Au2O5TiZr (Cm, #8) by ML-r²SCAN => hole effective mass 1.08 m_0